Estimates, from a fitted model

For each compound: ML-estimated bandgap [eV]; ML-estimated room-temperature thermal conductivity [W/(cm K)]; ML-estimated Debye temperature [K]
Cu2.04CdIn0.96Se4: 1.1, 0.035, 220
Fe3Ta2PSe11: 0.9, 0.024, 190
Na4Sn2Te5: 1.2, 0.0055, 150
Te0.3Se0.7O2: 3.7, 0.014, 230
Be3In2Te0.9Se5.1: 2.2, 0.027, 250
K2ZnSe2O8: 4.7, 0.013, 280
Sn0.16TePb0.84: 0.15, 0.016, 180
Ca2Cs2O9Si3: 6.8, 0.016, 390
Na2Be2ZnSnAs4: 1.0, 0.024, 280
monoclinic La5Sb2O12 (C2/m): 4.4, 0.021, 410
triclinic Cu2MgP1.7As0.3WO10 (P1): 2.4, 0.019, 400
MgSiTe0.06O2.94: 7.1, 0.061, 730
Rb3FeP3Se9: 1.7, 0.009, 160
K3SePO3: 4.1, 0.011, 270
Li1.6N0.4BeH4: 5.1, 0.035, 640
Ca3V3ClO10: 3.0, 0.027, 420
Ca2NiOsO2.4S3.6: 0.51, 0.023, 280
Cs0.1Rb0.9Cl: 8.2, 0.015, 160
HgTe0.25S0.75: 0.55, 0.0072, 150
Cs2GdTaH2O6: 4.8, 0.010, 260
Sn0.6Pb0.4Cl2: 3.7, 0.0058, 160
CsPb2Cl0.29Br4.71: 3.6, 0.0027, 110
Sr3FeN3: 0.60, 0.022, 320
Li2NiS2: 1.2, 0.032, 360